Values estimated by a neural network for materials that may not exist (not simulated directly).

amorphous Al56Y30Ta14 oxide
functional: ML-r²SCAN
remark: a learned potential made the glass
estimated band gap including tail states: 4.13 eV

a-AsSbTe (atomic ratio As:Sb:Te = 16:10:74)
functional: ML-r²SCAN+D3
remark: a learned potential made the glass
estimated band gap (tail states excluded): 0.88 eV